Estimated by a model fitted to DFT

estimated HSE run on quartz (O2Si) (P3221), vacancy–Sc defect pair (v_Si–Sc_Si) finished: binding energy (positive if they attract) (Fermi level at mid-gap) = 2.14 eV
ML-predicted HSE run on wurtzite BeO, Si–K defect pair (Si_Be–K_Be) finished: binding energy (positive if they attract) (Fermi level at the conduction band's bottom) = -0.73 eV
estimated HSE run on bixbyite O3Y2, Sr–C defect pair (Sr_Y–C_Y) finished: binding energy (positive if they attract) (C_Y(+1) + Sr_Y(-1) → C_Y–Sr_Y(0)) = 0.78 eV
ML-predicted HSE run on bixbyite In2O3, W–Sb defect pair (W_In–Sb_In) finished: binding energy (positive if they attract) (Fermi level at mid-gap) = -1.84 eV
estimated HSE run on CuAu-I ordered InGaAs2 (P-4m2), C on As's site next to interstitial vanadium (V, which isn't a vacancy), an ordered alloy finished: binding energy (positive if they attract) (Fermi level at the conduction band's bottom) = 0.72 eV
ML-estimated HSE run on zinc-blende SZn, Y–Be defect pair (Y_Zn–Be_Zn) finished: binding energy (positive if they attract) (Fermi level at the valence band's top) = 0.19 eV
ML-HSE run on diamond-cubic Ge (Fd-3m), Ga on Ge's site next to interstitial N finished: binding energy (positive if they attract) (Ga_Ge(-1) + N_i(+1) → Ga_Ge–N_i(0)) = 0.75 eV
surrogate HSE run on zinc-blende AlAs (F-43m), Be on Al's site next to Nb on Al's site finished: binding energy (positive if they attract) (Fermi level at the conduction band's bottom) = 0.08 eV
surrogate HSE run on AsGa, Zr–In defect pair (Zr_Ga–In_Ga) finished: binding energy (positive if they attract) (In_Ga(0) + Zr_Ga(+1) → In_Ga–Zr_Ga(+1)) = 0 eV
ML-estimated HSE run on InP, Be–Al defect pair (Be_In–Al_In) finished: binding energy (positive if they attract) (between neutral defects) = -0.06 eV
ML-HSE run on monoclinic O2Zr (P21/c), Li–H defect pair (Li_i–H_i) finished: binding energy (positive if they attract) (Fermi level at mid-gap) = -0.04 eV
surrogate HSE run on monoclinic HfO2 (P21/c), Re on Hf's site next to interstitial N finished: binding energy (positive if they attract) (Re_Hf(0) + N_i(-1) → Re_Hf–N_i(-1)) = 1.21 eV
ML-estimated HSE run on InGaZnO4 (P2/m), Mg on In's site next to Zr on Zn's site, an ordered alloy finished: binding energy (positive if they attract) (Fermi level at the valence band's top) = 0.13 eV
estimated HSE run on CaF2 (Fm-3m), C–Br defect pair (C_F–Br_F) finished: binding energy (positive if they attract) (Fermi level at the conduction band's bottom) = 0.67 eV
surrogate HSE run on Si, Cr–Bi defect pair (Cr_i–Bi_Si) finished: binding energy (positive if they attract) (Bi_Si(0) + Cr_i(+1) → Bi_Si–Cr_i(+1)) = 0.26 eV
ML-predicted HSE run on beta-N4Si3, vacancy–Hf defect pair (v_Si–Hf_Si) finished: binding energy (positive if they attract) (Hf_Si(0) + v_Si(-1) → Hf_Si–v_Si(-1)) = 1.49 eV
surrogate HSE run on ordered Hf0.5Zr0.5O2 (Pc), Sr–Ca defect pair (Sr_Hf–Ca_Zr), long-range-ordered alloy finished: binding energy (positive if they attract) (Ca_Zr(-2) + Sr_Hf(0) → Ca_Zr–Sr_Hf(-2)) = 0.56 eV
surrogate HSE run on zircon-type O4SiZr, Y–Sr defect pair (Y_Zr–Sr_Zr) finished: binding energy (positive if they attract) (Sr_Zr(+1) + Y_Zr(0) → Sr_Zr–Y_Zr(+1)) = 0.3 eV
surrogate HSE run on c-BAs, Zn substituting for B neighboring Ti substituting for B finished: binding energy (positive if they attract) (Fermi level at the valence band's top) = 0.27 eV
ML-HSE run on rutile GeO2, Be–Zn defect pair (Be_i–Zn_Ge) finished: binding energy (positive if they attract) (Zn_Ge(-1) + Be_i(+2) → Zn_Ge–Be_i(+1)) = 1.63 eV
surrogate HSE run on 2H-Se2W, P–Na defect pair (P_Se–Na_W) finished: binding energy (positive if they attract) (Na_W(-1) + P_Se(-1) → Na_W–P_Se(-2)) = 0.16 eV
ML-HSE run on sinoite (N2OSi2), Sr–Cl defect pair (Sr_Si–Cl_O) finished: binding energy (positive if they attract) (Cl_O(+1) + Sr_Si(+1) → Cl_O–Sr_Si(+2)) = 0.98 eV
estimated HSE run on cubic O3Sc2 (Ia-3), Ge–F defect pair (Ge_Sc–F_O) finished: binding energy (positive if they attract) (F_O(+1) + Ge_Sc(-1) → F_O–Ge_Sc(0)) = 0.69 eV
ML-estimated HSE run on HfSiO4 (I41/amd), Cd on Hf's site next to P on O's site finished: binding energy (positive if they attract) (Cd_Hf(-2) + P_O(+1) → Cd_Hf–P_O(-1)) = 1.44 eV
ML-HSE run on 4H-CSi, Li–F defect pair (Li_i–F_i) finished: binding energy (positive if they attract) (F_i(-1) + Li_i(+1) → F_i–Li_i(0)) = 1.09 eV
surrogate HSE run on tetragonal O3SrTi (I4/mcm), H–Sn defect pair (H_i–Sn_Sr) finished: binding energy (positive if they attract) (Sn_Sr(0) + H_i(+1) → Sn_Sr–H_i(+1)) = 0.36 eV
ML-predicted HSE run on alpha-OSn (P4/nmm), Te–Ta defect pair (Te_O–Ta_Sn) finished: binding energy (positive if they attract) (Fermi level at the conduction band's bottom) = 0.16 eV
surrogate HSE run on GaN, vacancy–Re defect pair (v_Ga–Re_Ga) finished: binding energy (positive if they attract) (Fermi level at the valence band's top) = 0.2 eV
ML-HSE run on zinc-blende GaP (F-43m), Be on Ga's site next to Re on Ga's site finished: binding energy (positive if they attract) (Be_Ga(-1) + Re_Ga(0) → Be_Ga–Re_Ga(-1)) = 0.06 eV
surrogate HSE run on MgO, Mn–Li defect pair (Mn_i–Li_Mg) finished: binding energy (positive if they attract) (Li_Mg(-1) + Mn_i(+1) → Li_Mg–Mn_i(0)) = 0.95 eV
surrogate HSE run on wurtzite ZnO (P63mc), C on Zn's site next to Mn on Zn's site finished: binding energy (positive if they attract) (between neutral defects) = 0.49 eV
ML-predicted HSE run on alpha-Al2O3 (R-3c), Ge–Fe defect pair (Ge_Al–Fe_Al) finished: binding energy (positive if they attract) (between neutral defects) = 2.32 eV